Estimates for ideal, clean interfaces

1. tetragonal Cu₂ZnGeS₄(103) covered by hexagonal Ti₂AlC(0001): surrogate r2SCAN+rVV10 (remark: this method failed a lab check: work of separation) interfacial work of separation 3.6 J/m^2
2. P63/mcm Hf5Ge3(10-10) on P-421m BaTe3(001): surrogate r2SCAN+rVV10 (remark: this method failed a lab check: work of separation) interfacial work of separation 2.5 J/m^2
3. W$_{2}$B(101) grown on In(001): surrogate r2SCAN+rVV10 interfacial work of separation 2.8 J/m^2
4. Fm-3m TaC(100) on F-43m BAs(100): surrogate r2SCAN+rVV10 (remark: this method failed a lab check: work of separation) interfacial work of separation 1.7 J/m^2
5. Cmcm CaTi2O4(001) on P6/mmm HfB2(10-11): surrogate r2SCAN+rVV10 interfacial work of separation 2.1 J/m^2
6. ZnF$_{2}$(100) grown on RuTe$_{2}$(110): surrogate r2SCAN+rVV10 interfacial work of separation 0.6 J/m^2
7. TbZn(100) grown on PdCoO$_{2}$(01$\bar{1}$2): surrogate r2SCAN+rVV10 interfacial work of separation 3.8 J/m^2
8. Rh$_{2}$P(110) grown on YPt$_{2}$(110): surrogate r2SCAN+rVV10 interfacial work of separation 3.4 J/m^2
9. Fd-3m YRh2(110) on Fm-3m NiSi2(110): surrogate r2SCAN+rVV10 interfacial work of separation 3.6 J/m^2
10. Al$_{2}$O$_{3}$(100) (β-gallia type) covered by Pb(111): surrogate r2SCAN+rVV10 (remark: this method failed a lab check: a work of adhesion's change between two substrates) interfacial work of separation 0.4 J/m^2
11. K$_{3}$P(10$\bar{1}$0) grown on MgAl$_{2}$Se$_{4}$(0001): surrogate r2SCAN+rVV10 interfacial work of separation 0.3 J/m^2
12. Nb$_{3}$S$_{4}$(10$\bar{1}$0) grown on ZnCr$_{2}$O$_{4}$(110): surrogate r2SCAN+rVV10 (remark: this method failed a lab check: work of separation) interfacial work of separation 1.8 J/m^2
13. TaO$_{2}$(100) grown on PdAs$_{2}$(111): surrogate r2SCAN+rVV10 interfacial work of separation 1.1 J/m^2
14. Pm-3m TiIr3(110) on Pm-3m CuAu3(110): surrogate r2SCAN+rVV10 interfacial work of separation 4.4 J/m^2
15. YSi(010) grown on NbRuSb(110): surrogate r2SCAN+rVV10 (remark: this method failed a lab check: work of separation) interfacial work of separation 2.3 J/m^2
16. InP(100) grown on SnF$_{3}$(100): surrogate r2SCAN+rVV10 interfacial work of separation 0.7 J/m^2
17. Ca(111) on Mo-ended Mo2B(001) (CuAl2 structure): surrogate r2SCAN+rVV10 (remark: this method has passed no lab check, and failed one on pairs that react) interfacial work of separation 2.3 J/m^2
18. I41/amd ThSiO4(110) on P63/m Ba4Ta2O9(10-12): surrogate r2SCAN+rVV10 interfacial work of separation 0.8 J/m^2
19. Zr$_{5}$Si$_{3}$(10$\bar{1}$0) grown on Ti$_{2}$O$_{3}$(01$\bar{1}$2): surrogate r2SCAN+rVV10 interfacial work of separation 2.7 J/m^2
20. LaCuO$_{3}$(10$\bar{1}$4) grown on CdP$_{2}$(100): surrogate r2SCAN+rVV10 (remark: this method failed a lab check: work of separation) interfacial work of separation 1.6 J/m^2
21. Mn$_{2}$Au(001) grown on MnF$_{2}$(101): surrogate r2SCAN+rVV10 (remark: this method failed a lab check: work of separation) interfacial work of separation 1.3 J/m^2
22. Ta-ended TaN(10$\bar{1}$1) (tungsten carbide type) covered by Pt(001): surrogate r2SCAN+rVV10 (remark: this method has passed no lab check, and failed one on pairs that react) interfacial work of separation 5.8 J/m^2
23. ZrSi$_{2}$(010) grown on Zr$_{2}$Si(101): surrogate r2SCAN+rVV10 interfacial work of separation 3.6 J/m^2
24. PrHg(110) grown on Mg$_{2}$Si(110): surrogate r2SCAN+rVV10 (remark: this method failed a lab check: work of separation) interfacial work of separation 1.6 J/m^2
25. NbP(101) grown on TiO$_{2}$(110) (P4$_{2}$/mnm): surrogate r2SCAN+rVV10 (remark: this method failed a lab check: work of separation) interfacial work of separation 0.9 J/m^2
26. Nb$_{3}$Te(111) grown on Tm$_{2}$O$_{2}$S(0001): surrogate r2SCAN+rVV10 (remark: this method failed a lab check: work of separation) interfacial work of separation 2.3 J/m^2
27. Bi$_{2}$Al$_{4}$O$_{9}$(001) grown on La$_{2}$O$_{2}$Te(102): surrogate r2SCAN+rVV10 interfacial work of separation 0.8 J/m^2
28. LaMg$_{3}$(111) grown on V$_{5}$Si$_{3}$(110): surrogate r2SCAN+rVV10 interfacial work of separation 2.9 J/m^2
29. Ti$_{9}$Se$_{2}$(010) grown on ZrGe$_{2}$(010): surrogate r2SCAN+rVV10 interfacial work of separation 2.4 J/m^2
30. MgB$_{2}$(10$\bar{1}$1) grown on Na$_{3}$Sb(0001): surrogate r2SCAN+rVV10 (remark: this method failed a lab check: work of separation) interfacial work of separation 0.7 J/m^2
31. TiSi$_{2}$(010) (Fddd) grown on Lu(10$\bar{1}$0): surrogate r2SCAN+rVV10 interfacial work of separation 3.2 J/m^2
32. Fm-3m LaH2(111) on I4/mmm Pt2Si(101): surrogate r2SCAN+rVV10 interfacial work of separation 3.2 J/m^2